Machine-learning estimates (not simulated directly)

With ML-r2SCAN, we obtain for Y2Ga3O6P (P6_3mc, no. 186) (temperature: 300) a r2SCAN-BTE orientationally averaged lattice thermal conductivity at 300 K in the isotopically pure limit of 9.6 W/(m K).